Surrogate-model predictions

compound & symmetry & system & method & result \\
\hline
MgO & #225 & Li_{i}–Ga_{O} & surrogate hybrid DFT (HSE06) & pairing energy for Ga_{O}^{•} + Li_{i}^{•} ⇌ (Ga_{O}–Li_{i})^{••} (isolated defects minus complex) -0.01 eV \\
cuprite (Cu2O) & - & Li_{i}–V_{Cu} & estimated hybrid DFT (HSE06) & pairing energy for neutral pair from neutral constituents (isolated defects minus complex) 3.35 eV \\
wurtzite AlN & - & Mn_{Al}–Fe_{Al} & surrogate hybrid DFT (HSE06) & pairing energy for Fe_{Al}^{×} + Mn_{Al}^{••} ⇌ (Fe_{Al}–Mn_{Al})^{••} (isolated defects minus complex) -0.01 eV \\
bixbyite Sc2O3 & - & Ca_{Sc}–C_{O} & ML-predicted hybrid DFT (HSE06) & pairing energy for C_{O}^{••••••} + Ca_{Sc}′ ⇌ (C_{O}–Ca_{Sc})^{•••••} (isolated defects minus complex) 2.01 eV \\